Machine-learning estimates, not calculations

estimated r2SCAN+rVV10 predicts that KHoS2(10-14) grown on CaSe(100) has an ideal work of separation of 1.05 J m-2.
estimated r2SCAN+rVV10 predicts that I41/amd MoB(001) on I-43m Ca4Al6O13(100) (remark: this method failed a lab check: work of separation) has an ideal work of separation of 1.08 J m-2.